About these data: all values are estimated by a machine-learned model of the named method and are neither calculated nor measured. Some random noise has been added.

Next is a defect pair in GaSb with a single Li atom replacing Ga next to an extra Li atom between lattice sites, where surrogate HSE06 puts the neutral complex binding energy at 1.80 eV.
Q: What is the surrogate HSE06 binding energy (separated minus paired, all defects neutral) for the 1NN complex of an extra B atom between lattice sites with substitutional Ti on the Ga site in zinc-blende GaAs? A: 1.39 eV.
Here the pair binding strength (energy by which the neutral pair lies below its separate neutral constituents) for an extra W atom between lattice sites next to Sn at a site normally held by Hf in HfO2 (P21/c) is given by surrogate HSE06 as about 1.4 eV.
Surrogate HSE06 predicts the neutral-pair binding energy for a single Al atom replacing Cu adjacent to a vacancy on the O sublattice in cuprite Cu2O to be about 0.8 eV.
The surrogate HSE06 functional places the neutral-state binding energy for zinc-blende ZnS containing the Cd-on-Zn substitution and Re on the Zn sublattice as nearest neighbours at 0.46 eV.
The pair binding strength (energy by which the neutral pair lies below its separate neutral constituents) obtained with surrogate HSE06 for an interstitial Pt atom and substitutional Br on the O site on neighbouring sites in quartz-type GeO2 is 1.1 eV.
The surrogate HSE06 value of the neutral binding energy (referenced to the two isolated neutral defects, positive if pairing is favoured) for the first-neighbour pair formed by substitutional Bi on the O site and a single Sb atom replacing In in bixbyite In2O3 is 0.5 eV.
We report the surrogate HSE06 defect binding energy (pair and separate parts all uncharged, positive means bound) for W at a site normally held by Mo and substitutional C on the S site side by side in bulk 2H-MoS2 as 0.5 eV.
The value we adopt for the surrogate HSE06 neutral-pair binding energy of Co at an interstitial site directly beside an extra Sc atom between lattice sites in α-Al2O3 is about 1.9 eV.
In surrogate HSE06, the defect-pair binding energy associated with an interstitial Ti atom as a nearest neighbour of the Pd interstitial in zinc-blende GaP (remark: all defects neutral) is 1.2 eV.
The surrogate HSE06 functional places the defect binding energy (pair and separate parts all uncharged, positive means bound) for the nearest-neighbour pair of one F atom in place of a host Te atom and interstitial O in zinc-blende CdTe at 2.2 eV.
According to surrogate HSE06, the defect-pair binding energy (all species neutral, positive for attraction) for Y occupying one Zn site immediately neighbouring O on the Se sublattice in ZnSe (F-43m) equals 1.8 eV.
Evaluating the pair binding energy (neutral charge states, negative if unbound) for a single Bi atom replacing O adjacent to Mn substituting for Ti in SrTiO3 (I4/mcm) with surrogate HSE06 gives 2.2 eV.
